Estimates from a network trained on simulations (not calculations):

At the ML-r2SCAN+rVV10 with HSE06 band edges level, a vacant Se site in CrTlP₂Se₇ (No. 5) (remark: further charges may be stable) shows an E(0/-) - E_VBM of 1.51 eV.
At the ML-r2SCAN+rVV10 level, VAgCs₂Se₄ (No. 2) shows an estimated band-gap energy of 1.25 eV.